Rough figures, taken from calculations and perturbed at random.

In this work, the E_F − E_v at the interface for a ZrTe (10-10) [P-6m2] contact on Sr2Ta2O7 (010) [Cmcm] (remark: this method failed a lab check: a barrier's change between two metals on one substrate) at the approximate r2SCAN+rVV10 with HSE06 band edges level is 3.36 eV.
For a system consisting of Sn migration by the vacancy mechanism in YOF (R-3m, rhombohedral, on Y's site, paired with a vacancy of Y, charge -2), the approximate DFT (r2SCAN) energy of the highest saddle point for an impurity jump is about 2.13 eV.
For the LaAl0.75Ga0.25O3–PbTiO3 heterointerface, (001) orientation, at the in-plane lattice constant of LaAl0.75Ga0.25O3, approximate dielectric-dependent hybrid with spin–orbit coupling gives the valence band offset (LaAl0.75Ga0.25O3 relative to PbTiO3) as about -1.34 eV.
The E_c − E_F at the interface obtained with approximate r2SCAN with HSE06 band edges for a Sc5Si3 contact to Si (111), with interfacial Y (remark: this method failed its lab check) is 0.6 eV.
If you need the migration barrier for 3D percolation for Zr migration by the interstitial mechanism in GaAs (F-43m, zinc-blende, charge +2, unpaired electrons: 2) (remark: The search reached its limit of time before it had tried every likely hop, so a lower path is likelier than usual; If the spin changes on the way, to 0 unpaired electrons, the barrier in r2SCAN could be as low as 1.20 eV; If the spin changes on the way, to 0 unpaired electrons, the barrier in HSE06 could be as low as 1.32 eV), approximate hybrid DFT (HSE06) gives 2.0 eV.
Here the binding energy of the complex for (Lu(Hf)-Mg(Hf))⁻¹ from Lu(Hf)⁻¹ + Mg(Hf)⁰ (isolated defects minus complex) for Lu on Hf's site next to Mg on Hf's site in monoclinic HfO2 (P21/c) (remark: the host may rearrange around Lu_Hf–Mg_Hf(-1)) is given by approximate hybrid DFT (HSE06) as about 0.3 eV.
The approximate r2SCAN+rVV10 with HSE06 band edges functional places the valence band offset (Te relative to La2Hf2O7) for the Te (10-10) [P3121]/La2Hf2O7 (110) [Fd-3m] interface at 2.00 eV.
